Machine-learning estimates, not calculations

When hexagonal strontium(10-10) on top of β-Ta<sub>2</sub>N(11-2-1) is calculated with ML-predicted r2SCAN+rVV10, the interfacial work of separation is 1.75 J/m2.
We ran ML-predicted r2SCAN+rVV10 on the lead(001)/rutile-type silica(100) interface (remark: this method failed a lab check: a work of adhesion's change between two substrates) and found that its interfacial work of separation is 0.35 J/m2.
When tetragonal iron palladium (001) on top of B1 magnesium oxide (100) is calculated with ML-predicted r2SCAN+rVV10 (remark: this method failed a lab check: work of separation), the interfacial work of separation is 1.57 J/m2.
When B2 TbZn(110) on top of cubic scandium trialuminide (110) is calculated with ML-predicted r2SCAN+rVV10, the interfacial work of separation is 2.22 J/m2.
When cubic YZn(100) on top of cubic aluminum arsenide (100) is calculated with ML-predicted r2SCAN+rVV10 (remark: this method failed a lab check: work of separation), the interfacial work of separation is 2.81 J/m2.
When Pu2C3-type yttrium sesquicarbide (100) on top of orthorhombic V<sub>3</sub>B<sub>4</sub>(001) is calculated with ML-predicted r2SCAN+rVV10, the interfacial work of separation is 2.9 J/m2.
When rhombohedral barium hexafluoronickelate(IV) (10-10) on top of tetragonal Zr<sub>3</sub>GeO<sub>8</sub>(001) is calculated with ML-predicted r2SCAN+rVV10, the interfacial work of separation is 0.55 J/m2.
When cubic cesium chloride (110) on top of cubic perovskite potassium magnesium hydride (100) is calculated with ML-predicted r2SCAN+rVV10, the interfacial work of separation is 0.24 J/m2.
When NaCl-type terbium arsenide (100) on top of hexagonal ruthenium(0001) is calculated with ML-predicted r2SCAN+rVV10, the interfacial work of separation is 2.76 J/m2.
We ran ML-predicted r2SCAN+rVV10 on hexagonal vanadium aluminum carbide (0001) on top of cubic indium arsenide (100) (remark: this method failed a lab check: work of separation) and found that its interfacial work of separation is 3.1 J/m2.
We ran ML-predicted r2SCAN+rVV10 on tetragonal Ca<sub>4</sub>Sb<sub>2</sub>O(001) on top of trirutile-type magnesium tantalate (100) and found that its interfacial work of separation is 0.89 J/m2.
When P42/mnm TaO2(110) on P-6m2 ZrTe(10-10) is calculated with ML-predicted r2SCAN+rVV10, the interfacial work of separation is 0.48 J/m2.
We ran ML-predicted r2SCAN+rVV10 on R-3m Bi2Se3(0001) on P63/mmc BN(0001) and found that its interfacial work of separation is 0.26 J/m2.
When monoclinic titanium monoxide (20-1) on top of rhombohedral RbTmO<sub>2</sub>(0001) is calculated with ML-predicted r2SCAN+rVV10 (remark: this method failed a lab check: work of separation), the interfacial work of separation is 0.35 J/m2.
When I4/mmm HfH2(101) on Pm-3m YMg(100) is calculated with ML-predicted r2SCAN+rVV10, the interfacial work of separation is 1.95 J/m2.
We ran ML-predicted r2SCAN+rVV10 on Cu3Au-type NbIr<sub>3</sub>(100) on top of γ-Ni(111) and found that its interfacial work of separation is 5.34 J/m2.